Estimates, from a fitted model

Columns: ML-estimated lattice parameter c [Å]; ML-estimated atomic volume [Å³]; ML-estimated formation enthalpy [eV/atom]; ML-estimated room-temperature thermal conductivity [W/(m K)]
Zr2V (#139), 10.64 20.1 -0.04 12.9
NaTaCa3O6 (#167), 13.26 13.19 -3.13 2.00
SrO12P6 (#166), 16.01 14.48 -2.44 2.92
TbNb0.25Co10Mo1.75 (#139), 7.03 12.75 -0.06 11.5
SrMgCs2F6 (R-3m), 16.66 17.97 -3.65 1.32
Ta5Bi4 (I4/m), 3.616 22.7 -0.03 4.69
K2BaCl4H4S2 (#136), 9.63 22.6 -1.44 0.76
K4TcS4O16 (I41/a), 11.86 15.11 -1.81 1.79
PrSbO4 (#141), 8.77 14.22 -2.61 5.5
NiAs0.4P0.6 (#194), 7.51 13.18 -0.43 19.4
Y4Cd3Cu3O12 (I4/mcm), 9.93 13.00 -2.35 3.40
YBaGe4N7 (#186), 9.30 13.48 -0.69 4.62
NdAl3Zn (I4mm), 12.31 19.52 -0.47 28.4
Sc2S3O9 (#176), 6.77 15.30 -2.27 3.61
Zr0.3Ti0.7ClO0.43 (R-3m), 24.35 17.81 -2.20 2.55
CrSbF6 (#148), 15.66 14.50 -2.60 1.42